# Predictions of a model fitted to DFT for real and hypothetical materials (not first-principles results)

ML-r²SCAN with HSE06's shift predicts that amorphous Ti0.41Mg0.4Zr0.19Ox (remark: a learned potential made the glass; this method failed a lab check) has a predicted Tauc gap of 4.39 eV.
ML-r²SCAN with HSE06's shift predicts that amorphous Hf78Si18Lu4 oxynitride with 11% N (remark: a learned potential made the glass; this method failed a lab check) has a predicted Tauc gap of 4.55 eV.
ML-r²SCAN with HSE06's shift predicts that amorphous Se0.46Te0.35As0.19 (remark: a learned potential made the glass; this method failed a lab check) has a predicted Tauc gap of 0.91 eV.
ML-r²SCAN with HSE06's shift predicts that amorphous As0.37Te0.29Ge0.25Se0.09 (remark: a learned potential made the glass; this method failed a lab check) has a predicted Tauc gap of 0.68 eV.
ML-r²SCAN with HSE06's shift gives amorphous Ta0.76La0.16Si0.08Ox (remark: a learned potential made the glass; this method failed a lab check) a predicted Tauc gap of 4.80 eV.
ML-r²SCAN with HSE06's shift gives Nb0.66Ga0.18Ge0.16 glass (remark: a learned potential made the glass; this method failed a lab check) a predicted Tauc gap of 2.81 eV.
ML-r²SCAN with HSE06's shift predicts that amorphous Ta0.38Bi0.29Hf0.2Nb0.13Ox (remark: a learned potential made the glass; this method failed a lab check) has a predicted Tauc gap of 4.12 eV.
ML-r²SCAN with HSE06's shift gives amorphous Si0.91Sn0.05W0.04Ox (remark: a learned potential made the glass; this method failed a lab check) a predicted Tauc gap of 5.52 eV.